Estimates for ideal, clean interfaces

When Fm-3m PrH2(110) on P42/mnm ZnF2(100) is calculated with ML-predicted r2SCAN+rVV10 (remark: this method failed a lab check: work of separation), the W_sep is 1.6 J/m^2.
When Pnma Ni2Ge(101) on Cmce Ga(100) is calculated with ML-predicted r2SCAN+rVV10, the W_sep is 2.5 J/m^2.
When Pbam Ru5Si3(010) on P6422 TaSi2(10-10) is calculated with ML-predicted r2SCAN+rVV10, the W_sep is 5.2 J/m^2.
When P63/mmc Pt2B(10-10) on top of Fm-3m LiF(100) is calculated with ML-predicted r2SCAN+rVV10 (remark: this method failed a lab check: work of separation), the W_sep is 0.5 J/m^2.
When Fm-3m Rh(100) on top of I41/amd YSi2(001) is calculated with ML-predicted r2SCAN+rVV10, the W_sep is 4.9 J/m^2.
When Fd-3m LaMg2(100) on top of Fd-3m NdPt2(100) is calculated with ML-predicted r2SCAN+rVV10, the W_sep is 2.9 J/m^2.
When P63/mmc Hf2S(0001) on top of P3121 BeF2(10-10) is calculated with ML-predicted r2SCAN+rVV10 (remark: this method failed a lab check: work of separation), the W_sep is 1.3 J/m^2.
When Im-3m Cs(110) on top of P6322 Ni3N(10-11) is calculated with ML-predicted r2SCAN+rVV10, the W_sep is 1.2 J/m^2.
When Be(0001) in contact with Al-terminated Ti2AlC(0001) is calculated with ML-predicted r2SCAN+rVV10 (remark: this method has passed no lab check, and failed one on pairs that react), the W_sep is 2.5 J/m^2.
When Pm-3n Nb3Te(111) on P-3m1 SrMg2Bi2(0001) is calculated with ML-predicted r2SCAN+rVV10 (remark: this method failed a lab check: work of separation), the W_sep is 1.9 J/m^2.
We ran ML-predicted r2SCAN+rVV10 on P312 SrGeTeO6(11-20) on top of P63/mmc SrCuAs(10-12) and found that its W_sep is 1.9 J/m^2.
We ran ML-predicted r2SCAN+rVV10 on Pt(001) in contact with TaSi2(10−11) (remark: this method has passed no lab check, and failed one on pairs that react) and found that its W_sep is 4.9 J/m^2.
When P21/m NbSe3(10-1) on P21/m TaS3(10-1) is calculated with ML-predicted r2SCAN+rVV10, the W_sep is 0.3 J/m^2.
When Im-3m Cs(110) on R-3m Ca2PI(10-14) is calculated with ML-predicted r2SCAN+rVV10 (remark: this method failed a lab check: work of separation), the W_sep is 0.3 J/m^2.
We ran ML-predicted r2SCAN+rVV10 on C2/m In2Ge2O7(110) on top of P-3m1 SrMg2N2(0001) and found that its W_sep is 1.7 J/m^2.
When P63/mmc Ti3SiC2(0001) on top of P4/nbm BaAl2Te4(100) is calculated with ML-predicted r2SCAN+rVV10 (remark: this method failed a lab check: work of separation), the W_sep is 2.2 J/m^2.